| Formula | Symmetry | Theory | Result |
|---|---|---|---|
| PtCoAsO6 | P-31c | ML-r²SCAN+U | plasma frequency 1.4 eV |
| Co4CeGe6 | I-42m | ML-r2SCAN meta-GGA | plasma frequency 2.2 eV |
| Ba2SrLaO4 | P2/m | ML-r²SCAN+rVV10, from the Fermi surface | mean plasma frequency 3.6 eV |
| LaPdAgGe2 | P4/nmm | ML-r2SCAN meta-GGA | plasma frequency 4.8 eV |
| La3Fe3Ir2RuC6 | P-3m1 | ML-r2SCAN meta-GGA | plasma frequency 2.1 eV |
| Ga3Fe2CoSc3 | P-62m | ML-r2SCAN meta-GGA | plasma frequency 2.7 eV |
| BiTa2La6Te3 | C2/m | ML-r²SCAN+rVV10 | plasma frequency 1.8 eV |
| Hf3TlV | Cmcm | ML-r2SCAN meta-GGA | plasma frequency 2.2 eV |
| Al2Fe3V3 | R3m | ML-r2SCAN meta-GGA | plasma frequency 1.5 eV |
| Bi6In5 | Immm | ML-r²SCAN+rVV10 | plasma frequency 5.5 eV |
| Ti5NaO3 | P-3m1 | ML-r²SCAN, from the Fermi surface | mean plasma frequency 2.5 eV |
| ordered Zr3Ga0.5In0.5 | Pm-3 | ML-r2SCAN meta-GGA | plasma frequency 3.4 eV |
| RuMnTi6 | I4/mmm | ML-r2SCAN meta-GGA | plasma frequency 3.1 eV |
| ReTbSi | Pnma | ML-r2SCAN meta-GGA | plasma frequency 2.5 eV |
| W2Pt3Zn12Ti15Ta | P1 | ML-r2SCAN meta-GGA | plasma frequency 1.7 eV |
| Pt7Pd2Ca3 | R-3m | ML-r2SCAN meta-GGA | plasma frequency 3.6 eV |